About these data: all values are estimated by a machine-learned model of the named method and are neither calculated nor measured. Some random noise has been added.

With estimated r2SCAN+rVV10, the separation energy per unit area (after relaxation, impurity kept on the side that minimizes the energy) for the Ir(001)/rock salt-structured TiN(001) stack with Ti at 1/3 monolayer coverage between the layers (remark: this method has passed no lab check, and failed one on pairs that react) is 3.29 J/m^2.
Modelling an interface holding 1.2e15 O atoms per square centimetre between Tl(0001) and Zr-terminated 211 MAX-structured Zr2SnC(0001) (remark: this method has passed no lab check, and failed one on pairs that react) with estimated r2SCAN+rVV10, one finds that the relaxed adhesion energy (work per area to split the interface, minimized over which surface keeps the impurity) is 0.7 J/m^2.
The relaxed separation work (lower of the values for leaving the impurity on the film or on the substrate) that estimated r2SCAN+rVV10 assigns to Ag(111) on SrO-terminated cubic perovskite-structured SrTiO3(001) with 13.2 atoms/nm² of O between them (remark: this method failed a lab check: a work of adhesion's change between two substrates) is 1.2 J/m^2.
Note that the estimated r²SCAN interfacial work of separation (both surfaces relaxed, impurity retained by the one that binds it more strongly) for Si-terminated 312 MAX-structured Ti3SiC2(0001) covered first with O at 0.19 monolayer coverage and then with NiAl(110) (remark: not checked against measurements) is about 1.8 J/m^2.
For Ni(001) in contact with SiC(110) (zinc blende type) across an interface containing an amount of N equivalent to 0.56 ML (remark: not checked against measurements), the work of separation after relaxation at the estimated r²SCAN level of theory is 2.2 J/m^2.
System: the CuAu(101)/Si-terminated X1 oxyorthosilicate-structured La2SiO5(010) interface with 1/3 ML of Cl (remark: this method failed a lab check: a work of adhesion's change between two substrates); functional: estimated r2SCAN+rVV10; relaxed work of separation: about 0.5 J/m^2.
The impurity-modified work of separation obtained with estimated r²SCAN for Al3Sc(111) bonded to fluorite-structured CaF2(111) with C at a dose of 3.4e14 cm^-2 in between (remark: not checked against measurements) is about 0.5 J/m^2.
For reference, the estimated r2SCAN+rVV10 work of separation for the interface between Nb(110) and HfO2(-111) (baddeleyite type) containing 0.36 ML of F (remark: this method failed a lab check: a work of adhesion's change between two substrates) is 1.37 J/m^2.
Within estimated r²SCAN, the work of separation after relaxation for an overlayer of Pd(001) on fluorite-structured CdF2(111) with a sheet density of 8.0e14 H atoms per cm² at the buried interface (remark: not checked against measurements) comes to 0.6 J/m^2.
Our estimated r2SCAN+rVV10 estimate of the interfacial work of separation (both surfaces relaxed, impurity retained by the one that binds it more strongly) for the Al3Sc(111)-on-rhombohedral oxyfluoride-structured YOF(0001) interface carrying 3.5 atoms/nm² of Ti (remark: this method failed a lab check: a work of adhesion's change between two substrates) is 0.9 J/m^2.
Estimated r2SCAN+rVV10 predicts the interfacial work of separation for Ta(110) on Mn5Si3-structured Ti5Si3(10-10) with S at a dose of 1.3e15 cm^-2 between them (remark: this method has passed no lab check, and failed one on pairs that react) to be about 2.5 J/m^2.
In estimated r2SCAN+rVV10, the relaxed adhesion energy (work per area to split the interface, minimized over which surface keeps the impurity) associated with a layer of Ru(0001) on a substrate of Si3N4(10-10) (β-silicon nitride type) with 4.5 atoms of C per square nanometre sandwiched between them (remark: this method failed its lab check) is 2.7 J/m^2.
The estimated r²SCAN result for the relaxed interfacial work of separation of a film of Ru(0001) on rock salt-structured MgO(110) with Al at an areal density of 9.6 nm^-2 at the interface (remark: not checked against measurements) is about 2.2 J/m^2.
The work of separation (relaxed, with the impurity staying on whichever surface gives the lower energy) obtained with estimated r²SCAN for the Cr(110)/fluorite-structured CaF2(111) interface after the addition of 7.9e14 Zr atoms per square centimetre (remark: not checked against measurements) is 1.0 J/m^2.
For a system consisting of Ag(111)/Ta-terminated aluminium diboride-structured TaB2(0001) with 1/2 ML of F between film and substrate (remark: not checked against measurements), the estimated r²SCAN work of separation (relaxed, with the impurity staying on whichever surface gives the lower energy) is about 0.9 J/m^2.
